Estimated by a model fitted to DFT

AlTi<sub>4</sub>N<sub>3</sub>(0001) on top of IrGe(011) by surrogate r²SCAN+rVV10 => work per unit area to separate the interface into two free surfaces 4.35 J/m2
Bi(0001) on HfO2(100) (polar orthorhombic hafnia structure) by surrogate r²SCAN+rVV10 (remark: this method failed a lab check: a work of adhesion's change between two substrates) => reversible work per unit area to separate the interface into two free surfaces 0.38 J/m2
ErMg(100) on top of CaCd<sub>2</sub>As<sub>2</sub>(0001) by surrogate r²SCAN+rVV10 (remark: this method failed a lab check: work of separation) => work per unit area to separate the interface into two free surfaces 2 J/m2
hexagonal Si3N4 (10-10) on a BaSnF6 (10-10) substrate by surrogate r²SCAN+rVV10 => work per unit area to separate the interface into two free surfaces 0.9 J/m2
Cmcm VB(010) on Pm-3m CuAu3(100) by surrogate r²SCAN+rVV10 => work per unit area to separate the interface into two free surfaces 4.05 J/m2
Rh<sub>2</sub>O<sub>3</sub>(100) on top of AlGaN<sub>2</sub>(100) [wurtzite (11-20)] by surrogate r²SCAN+rVV10 => work per unit area to separate the interface into two free surfaces 3.81 J/m2
TiN(100) on top of ErNiSb(110) by surrogate r²SCAN+rVV10 (remark: this method failed a lab check: work of separation) => work per unit area to separate the interface into two free surfaces 1.54 J/m2
PtCoO<sub>2</sub>(01-12) on top of KAs(010) by surrogate r²SCAN+rVV10 (remark: this method failed a lab check: work of separation) => work per unit area to separate the interface into two free surfaces 0.65 J/m2
PdAs<sub>2</sub>(100) on top of ZnSe<sub>2</sub>(100) by surrogate r²SCAN+rVV10 (remark: this method failed a lab check: work of separation) => work per unit area to separate the interface into two free surfaces 0.64 J/m2
TiSi<sub>2</sub>(010) [Fddd] on top of Mo<sub>5</sub>Si<sub>3</sub>(110) by surrogate r²SCAN+rVV10 => work per unit area to separate the interface into two free surfaces 3.92 J/m2
AuZn(100) on top of NbTe<sub>2</sub>(10-1) by surrogate r²SCAN+rVV10 => work per unit area to separate the interface into two free surfaces 0.74 J/m2
ThP(100) on top of Au(111) by surrogate r²SCAN+rVV10 => work per unit area to separate the interface into two free surfaces 2.03 J/m2
Cr(100) on top of Mg<sub>2</sub>NF(001) by surrogate r²SCAN+rVV10 (remark: this method failed a lab check: work of separation) => work per unit area to separate the interface into two free surfaces 2.17 J/m2
CrO<sub>2</sub>(100) on top of cubic TaN(100) by surrogate r²SCAN+rVV10 => work per unit area to separate the interface into two free surfaces 2.79 J/m2
Pt(111) on top of PbO(100) by surrogate r²SCAN+rVV10 (remark: this method failed a lab check: work of separation) => work per unit area to separate the interface into two free surfaces 1.11 J/m2
LiZn(111) on top of Ni<sub>2</sub>In<sub>3</sub>(0001) by surrogate r²SCAN+rVV10 => work per unit area to separate the interface into two free surfaces 2.32 J/m2
Pm-3m Fe4N(100) on F-43m CdS(100) by surrogate r²SCAN+rVV10 (remark: this method failed a lab check: work of separation) => work per unit area to separate the interface into two free surfaces 2.65 J/m2
Sr<sub>2</sub>NBr(0001) on top of Cs<sub>2</sub>TeBr<sub>6</sub>(111) by surrogate r²SCAN+rVV10 => work per unit area to separate the interface into two free surfaces 0.27 J/m2
Ag(001) on HfO2(111) (baddeleyite structure) by surrogate r²SCAN+rVV10 (remark: this method failed a lab check: a work of adhesion's change between two substrates) => reversible work per unit area to separate the interface into two free surfaces 0.73 J/m2
Cr<sub>3</sub>C<sub>2</sub>(001) on top of AgCuS(010) by surrogate r²SCAN+rVV10 (remark: this method failed a lab check: work of separation) => work per unit area to separate the interface into two free surfaces 2.65 J/m2
Nb<sub>2</sub>GaC(0001) on top of Ti<sub>5</sub>Al<sub>2</sub>C<sub>3</sub>(0001) by surrogate r²SCAN+rVV10 => work per unit area to separate the interface into two free surfaces 5.21 J/m2
YGe<sub>3</sub>(010) on top of Cr<sub>3</sub>C<sub>2</sub>(001) by surrogate r²SCAN+rVV10 => work per unit area to separate the interface into two free surfaces 4 J/m2
Ag<sub>2</sub>SO<sub>4</sub>(001) on top of Rb<sub>2</sub>Se(111) by surrogate r²SCAN+rVV10 => work per unit area to separate the interface into two free surfaces 0.44 J/m2
Ti<sub>2</sub>O(0001) on top of ZrAl<sub>3</sub>(101) by surrogate r²SCAN+rVV10 => work per unit area to separate the interface into two free surfaces 3.76 J/m2